Neural-network predictions for known or invented materials (not first-principles results):

ML-r2SCAN run on cubic PtFe₃ [Pm-3n, #223], Fe/Pt site exchange, charge: 0 finished: swap energy ΔE_swap for two nearby atoms = 0.62 eV
ML-HSE06 run on hexagonal LaCu₂KB₂S₆ [P6₃/m, #176] finished: formation energy per atom = -1.02 eV atom⁻¹
ML-r2SCAN run on Hf2Zr2Sc4N3 [P-3m1] finished: estimated electronic band gap = 0.00 eV
ML-r2SCAN+rVV10 run on a-As₁₃Te₅₉Se₂₈ (remark: a learned potential made the glass) finished: formation energy per atom (E_form) = 0.09 eV atom⁻¹
ML-r2SCAN run on Y2Pt5Al3 [Cmc21] finished: Drude plasma frequency = 2.96 eV
ML-r2SCAN with hybrid band edges run on a-Be₀.₉Ba₀.₁O₀.₈₆N₀.₁/gallium nitride insulator-semiconductor interface (remark: a learned potential made the glass; this method failed a lab check) finished: electron tunneling barrier = 2.47 eV
ML-r2SCAN+rVV10 with HSE06 band edges run on film of tetragonal AlInP₂(100) [zincblende (110)] on rhombohedral copper aluminum oxide (01-12), lattice match 2 finished: hole barrier from AlInP₂ into CuAlO₂ = 0.74 eV
ML-r2SCAN with HSE06's shift run on a-Ge₃₈Sb₂₁Te₄₁ (remark: a learned potential made the glass; this method failed a lab check) finished: estimated band gap energy by the Tauc method = 0.35 eV
ML-r2SCAN run on triclinic Al₆Be₂O₁₁ (010) [P-1, #2] finished: surface energy σ = 1.74 J m-2
ML-r2SCAN+rVV10 run on monoclinic Nb₃HfIn₃Ba₅O₁₈ (20-1) [C2/m, #12] finished: ionisation energy = 4.24 eV
ML-r2SCAN run on amorphous W₇₁Nb₂₀B₉ alloy (remark: a learned potential made the glass) finished: mass density ρ_m = 15.62 g/cm3
ML-r2SCAN+rVV10 with HSE06 band edges run on cadmium(0001) on a strontium hafnate (001) substrate finished: n-type barrier height = 2.02 eV